crystal & symmetry & theory & result \\
\hline
tetragonal Mg1 Nb7 Sr2 & P-4m2, #115 & ML-r2SCAN meta-GGA & longitudinal sound speed 4.2 km/s \\
cubic La31 Pb1 & Pm-3m, #221 & ML-r2SCAN meta-GGA & Young's modulus 37 GPa \\